Crystal	Space group	System	Theory	Energy of formation [eV]
trigonal yttrium scandium zinc boride Y2Sc2ZnB2	No. 143	neutral V_Sc center, Sc-rich chemical potentials	ML-DFT-r2SCAN	2.63
monoclinic copper selenide Cu2Se3	No. 12	neutral V_Se center, Se-rich chemical potentials	ML-r2SCAN+rVV10	0.76
Sb2TeSe2	R-3m	neutral Sb vacancy, Sb-rich	ML-r2SCAN+rVV10	1.16
tetragonal thallium cesium molybdenum oxide TlCsMo2O8	No. 82	neutral V_Tl center, Tl-rich chemical potentials	ML-DFT-r2SCAN	6.36